Surrogate-model predictions

[ML-predicted HSE06] monoclinic HfO2, complex of a P_O substitution and an extra, interstitial cobalt atom: stabilization energy of the pair in P_O(-1) + Co_i(0) → P_O–Co_i(-1) = 0.58 eV
[ML-predicted HSE06] θ-Al2O3, W-on-Al substitution adjacent to a single Ca atom replacing Al: binding energy associated with Ca_Al(-1) + W_Al(-1) → Ca_Al–W_Al(-2) = -0.27 eV
[estimated HSE06] InGaZnO4 (space group P2/m), V_Ga-V_Ga pair, an ordered alloy: complex binding energy with E_F at the valence band's top = 1.19 eV